Neural-network predictions for real and hypothetical materials.

Within ML-r2SCAN+rVV10, a-W41As18Se41 (at.%) (remark: a learned potential made the glass) is found to have a Young's modulus of 63 GPa.
Within ML-r2SCAN+rVV10, a-Al0.51Si0.27B0.22O1.27N0.24 (remark: a learned potential made the glass) is found to have a Young's modulus of 115 GPa.